Estimates, from a fitted model

ML-estimated band gap E_g [eV]
NaEuTeSe4: 1.15
Sb1.89Cu0.11S3: 1.46
Zn0.43SBe0.57: 4.31
Cu1.4Ni0.6O: 1.74
Ag2Sn0.79Si0.21Te3: 0.36
Bi1.2In0.8S3O12: 3.86
TmCs0.3Rb2.7Te3: 2.25
Sn2SbS1.9Se0.1I3: 1.60
Cs2MgSn2.9Ge0.1Se8: 1.95
Zn0.95Al2Ni0.05O4: 5.72
Cr0.01Mn0.99Se5Zn4: 2.78
SrMgAsF: 1.98
Zn0.9Ba0.1Sc2Se4: 1.42
Ta2Hg3Se9: 1.26
RbTaSi3SO12: 4.73
CsPbBr2.8Cl0.2: 2.38